Estimated by a model fitted to DFT

According to ML-predicted r2SCAN+rVV10, C2/m TaAs2(20-1) on Fm-3m Co2FeAl(100) has a work of interfacial separation of 3.16 J m-2. At the ML-predicted r2SCAN+rVV10 level, a cubic ScSe (100)/hexagonal La (0001) junction shows a work of interfacial separation of 1.35 J m-2. At the ML-predicted r2SCAN+rVV10 level, Al(001) on Al-ended Ta2AlC(0001) (211 MAX structure) (remark: this method has passed no lab check, and failed one on pairs that react) shows a work of separation (WoS) of 2.51 J m-2. At the ML-predicted r2SCAN+rVV10 level, a tetragonal FePd (001)/stannite Ag2ZnSnS4 (001) junction (remark: this method failed a lab check: work of separation) shows a work of interfacial separation of 2.15 J m-2. At the ML-predicted r2SCAN+rVV10 level, P63/mmc Tl(10-10) on I41/amd HfSiO4(100) (remark: this method failed a lab check: work of separation) shows a work of interfacial separation of 0.52 J m-2. According to ML-predicted r2SCAN+rVV10, Fm-3m TiN(100) on I41/amd BaCu2O2(001) (remark: this method failed a lab check: work of separation) has a work of interfacial separation of 1.34 J m-2. At the ML-predicted r2SCAN+rVV10 level, a rhombohedral BaGeF6 (10-10)/cubic Rb2PtCl6 (100) junction shows a work of interfacial separation of 0.44 J m-2. At the ML-predicted r2SCAN+rVV10 level, a TiSi2-type RuAl2 (001)/orthorhombic Cs2Se3 (110) junction shows a work of interfacial separation of 0.93 J m-2. According to ML-predicted r2SCAN+rVV10, an orthorhombic MgB4 (101)/cubic ZnSe (110) junction has a work of interfacial separation of 1.18 J m-2. At the ML-predicted r2SCAN+rVV10 level, F-43m ZnS(100) on Amm2 BaTiO3(010) shows a work of interfacial separation of 0.71 J m-2. According to ML-predicted r2SCAN+rVV10, a hexagonal SrAg5 (0001)/cubic Fe (110) junction has a work of interfacial separation of 2.53 J m-2. According to ML-predicted r2SCAN+rVV10, P-3m1 TiTe2(0001) on R-3 MgPSe3(0001) (remark: this method failed a lab check: work of separation) has a work of interfacial separation of 0.28 J m-2. At the ML-predicted r2SCAN+rVV10 level, P-3m1 HfTe2(0001) on Fd-3m ScNi2(110) shows a work of interfacial separation of 1.84 J m-2. According to ML-predicted r2SCAN+rVV10, a hexagonal Re (10-11)/cuprite Cu2O (111) junction (remark: this method failed a lab check: work of separation) has a work of interfacial separation of 3.11 J m-2. At the ML-predicted r2SCAN+rVV10 level, an orthorhombic V2B3 (111)/cubic TiN (100) junction shows a work of interfacial separation of 2.51 J m-2. According to ML-predicted r2SCAN+rVV10, a hexagonal Be (0001)/orthorhombic FeAl3Si2 (001) junction has a work of interfacial separation of 2.32 J m-2.